# ML estimates for possibly hypothetical materials (not first-principles results)

Ba6Ga2Ir (P-3m1) | ML-r²SCAN | predicted energy gap 0.00 eV
bismuth sulfoiodide (BiSI) (P3m1) | ML-r2SCAN+D4 | predicted energy gap 1.80 eV
AuBi4NiRh2Te4 (Amm2) | ML-r2SCAN+rVV10 | predicted energy gap 0.00 eV
AlN5Ti4 (R-3m) | ML-r²SCAN | predicted energy gap 0.00 eV